Output of a DFT surrogate for materials that may not exist (not first-principles results)

[ML-r2SCAN] Ni2GaAlS5 (P4/nmm), at 300 K: frequency at 50% cumulative lattice thermal conductivity = 52.8 1/cm
[ML-r2SCAN] tantalum cobalt silicide Ta₂CoSi₂ (C2/m): maximum on-site magnetic moment = 0.59 Bohr magnetons